Values estimated by a neural network (not first-principles results).

* Te9Ir3W6O (Cm): ML-r²SCAN+rVV10 shear modulus 24.4 GPa
* AuSnSi (P213): ML-r2SCAN meta-GGA shear modulus 20.8 GPa
* FrBiF6 (francium bismuth fluoride) (Pmn21): ML-r2SCAN meta-GGA shear modulus 6.6 GPa
* Fe-Co-Ba compound Fe2Co3Ba (Pmma): ML-r2SCAN meta-GGA shear modulus 29.5 GPa